Formula  Space group  Method  Average sound velocity [km/s]
TlLi3S2  C2/m, monoclinic  ML-DFT-r2SCAN  2.4
Ce24Y2Al6SiRh  R-3m, rhombohedral  ML-DFT-r2SCAN  2.1
Ca4Ir  I41/amd  ML-DFT-r2SCAN  2.5
Lu5Co9Si6Pd7  Cm, monoclinic  ML-DFT-r2SCAN  3.0
PrNi4B  P6/mmm, hexagonal  ML-DFT-r2SCAN  3.4
BaHgSnTe3  P21/m  ML-r²SCAN+rVV10  1.7
CaAg6Se4  I4/mmm, tetragonal  ML-DFT-r2SCAN  1.6
Ga3Mn4  I4/m  ML-DFT-r2SCAN  2.8
Hf5ScFeNiC4  I-4m2, tetragonal  ML-DFT-r2SCAN  3.6
ScSi2SbIrAu2  I4mm, tetragonal  ML-DFT-r2SCAN  2.1
neodymium oxybromide  P4/nmm, tetragonal  ML-DFT-r2SCAN  2.4
Rb4MnSn3As3P  P-1, triclinic  ML-r²SCAN+rVV10  1.9